All values below are estimates from a machine-learned model of what the named method would give, not calculations or measurements. Some random noise has been added.

For the Fe_i defect at the junction of Mo3Si and Ge (111) (remark: an idealized interface), the segregation energy expected from ML-estimated DFT (r2SCAN) is -3.61 eV.
Modelling an interface between Ru and SiGe (110) containing one Sn atom in place of a host Si atom (remark: an idealized interface) with ML-estimated DFT (r2SCAN), one finds that the solute segregation energy (energy with the dopant at its preferred interface site less that with it in the semiconductor) is 0.2 eV.
For reference, the ML-estimated DFT (r2SCAN) segregation energy (negative when the best interface site is more stable than a site inside the semiconductor) for an interstitial Co atom in the interfacial region of ScIr2/SiGe (110) (remark: an idealized interface) is -1.89 eV.
Evaluating the pair dissociation energy (energy needed to split the neutral pair into isolated neutral defects) for a pair of adjacent defects in MoSe2 monolayer comprising the Mo monovacancy and Te occupying one Se site with ML-estimated hybrid DFT (HSE06) gives 1.3 eV.
In the case of a Ge-on-Zn substitution paired with a Cu interstitial in zinc telluride (ZnTe), the association energy (isolated defects minus complex) for neutral pair from neutral constituents from ML-estimated hybrid DFT (HSE06) is about 0.5 eV.
The value we adopt for the ML-estimated DFT (r2SCAN) separation energy per unit area (after relaxation, impurity kept on the side that minimizes the energy) of Ag (111) on TiN (110) with 9.2e14 B atoms per square centimetre between them (remark: not checked against measurements) is 1.64 J m⁻².
The ML-estimated hybrid DFT (HSE06) result for the E_bind (energy cost of separating the pair) for neutral defects of the (Ruᵢ–Tiᵢ) defect complex in 4H-SiC is 2.4 eV.
Within the ML-estimated DFT (r2SCAN) approximation, the relaxed adhesion energy (work per area to split the interface, minimized over which surface keeps the impurity) for Ag (111) on MgAl2O4 (001) with Cl at 9.2 atoms per nm² trapped beneath the film (remark: not checked against measurements) takes the value 0.3 J m⁻².
